{"compound": "Pt₂FeSi", "space_group": "P4/mmm", "method": "ML-r2SCAN", "estimated bandgap energy [eV]": 0.00}
{"compound": "Ta₃V₆Ag₁₀Te", "space_group": "R-3m", "method": "ML-r²SCAN+rVV10", "estimated bandgap energy [eV]": 0.00}
{"compound": "MgGa2SiN4", "space_group": "I-42m", "method": "ML-TASK", "estimated bandgap energy [eV]": 4.24}
{"compound": "Ca4RhPt", "space_group": "C2/c", "method": "ML-r²SCAN+rVV10", "estimated bandgap energy [eV]": 0.00}
{"compound": "BaTiSeS2", "space_group": "P4/mmm", "method": "ML-r2SCAN", "estimated bandgap energy [eV]": 0.00}
{"compound": "Na₃Y₂TiSe₆", "space_group": "P1", "method": "ML-r²SCAN+rVV10", "estimated bandgap energy [eV]": 0.58}
{"compound": "LaMn₃TlSn₂WO₁₁", "space_group": "P1", "method": "ML-r²SCAN+U", "estimated bandgap energy [eV]": 1.58}
{"compound": "CePu₄Co₃", "space_group": "P4/mbm", "method": "ML-r2SCAN", "estimated bandgap energy [eV]": 0.00}